Values estimated by a neural network (not simulated directly)

## Pt3 Sn1 (Pm-3m, no. 221), Pt_Sn–Sn_Pt double antisite, charge: 0
ML-r2SCAN results
close anti-site pair energy: 1.98 eV

## Co1 O6 Ta2 (Imm2, no. 44), Ta_Co–Co_Ta double antisite, charge: 0
ML-r²SCAN+U results
close anti-site pair energy: 0.98 eV

## Co7 Ni1 Si16 (Fm-3m, no. 225), Co_Ni–Ni_Co double antisite, charge: 0
ML-r2SCAN results
close anti-site pair energy: -0.07 eV

## Ir2 Nb2 Sr1 (I4/mmm, no. 139), Sr_Ir–Ir_Sr double antisite, charge: 0
ML-r2SCAN results
close anti-site pair energy: 5.18 eV

## In1 Sr1 Th4 (F-43m, no. 216), Th_In–In_Th double antisite, charge: 0
ML-r2SCAN results
close anti-site pair energy: 0.46 eV

## Cu2 La1 O2 S2 Y1 (P4mm, no. 99), La_Cu–Cu_La double antisite, charge: 0
ML-r2SCAN results
close anti-site pair energy: 6.42 eV

## As1 Hg3 Se4 (I-42m, no. 121), As_Hg–Hg_As double antisite, charge: 0
ML-r2SCAN results
close anti-site pair energy: 0.49 eV

## Cd4 S3 Te1 (P-43m, no. 215), Te_Cd–Cd_Te double antisite, charge: 0
ML-r²SCAN+rVV10 results
close anti-site pair energy: 4.12 eV

## Ir1 P1 Sb1 (Pbca, no. 61), Ir_Sb–Sb_Ir double antisite, charge: 0
ML-r2SCAN results
close anti-site pair energy: 4.92 eV

## Ge1 Hf3 (P4₂/n, no. 86), Ge_Hf–Hf_Ge double antisite, charge: 0
ML-r2SCAN results
close anti-site pair energy: 3.36 eV

## B2ZnO4 (C2/m, monoclinic), interchange of one B atom and one Zn atom, charge: 0
ML-r2SCAN results
close anti-site pair energy: 3.36 eV

## Be1 F28 Li4 Pb3 Ti1 Zr3 (P2₁3, no. 198), Li_Ti–Ti_Li double antisite, charge: 0
ML-r²SCAN+U results
close anti-site pair energy: 1.26 eV

## Ca3 Ge2 In3 Zn1 (P-62m, no. 189), Ge_Ca–Ca_Ge double antisite, charge: 0
ML-r2SCAN results
close anti-site pair energy: 2.47 eV

## Ru4Al13 (C2/m), Ru and Al on each other's sites, charge: 0
ML-r2SCAN results
close anti-site pair energy: 1.88 eV

## As2 Li2 Mg1 (Cm, no. 8), As_Li–Li_As double antisite, charge: 0
ML-r²SCAN+rVV10 results
close anti-site pair energy: 2.69 eV

## Sc3Mg12Si (P21/m), Mg and Si on each other's sites, charge: 0
ML-r2SCAN results
close anti-site pair energy: 0.37 eV